Compound	Space group	Method	Average electron effective mass [m_e]
AgInSe6Sn2	#62	ML-r2SCAN+rVV10	0.253
BaMnWO6	C2	ML-r²SCAN	6.1
C14H12CuS6NiO2	#15	ML-r2SCAN+rVV10	14.4
PaRb3Se6Sr2	#146	ML-r2SCAN+rVV10	28
O8TeZr3	#2	ML-r²SCAN	1.94
I8In4LaRb	#12	ML-r2SCAN+rVV10	1.86
CeCsSSe	#160	ML-r2SCAN+rVV10	5.1
AsCuS5Sr2	#167	ML-r²SCAN	0.84
F8Fr3W	#147	ML-r2SCAN+U+rVV10	14.9
GeHfO6Zn2	#61	ML-r²SCAN	0.35
CuSe9Tl4Zn2	#1	ML-r2SCAN+rVV10	0.88
GeO10Ti4	#88	ML-r²SCAN	1.78